Y6GeTe5 in C2/m
functional: ML-r2SCAN+rVV10
reflectance (λ = 633 nm): 19.4 %

AsFO3Xe in P21/c, monoclinic
functional: ML-r2SCAN+rVV10
ρ: 4.33 g/cc

Cu5In2Zn in P4/mmm, tetragonal
functional: ML-DFT-r2SCAN
second-order elastic constant C66: 17.6 GPa

MgMn4O8Sb in R3m, rhombohedral
functional: ML-r2SCAN+U and HSE06
highest e31,f under substrate clamping: 0.265 C/m2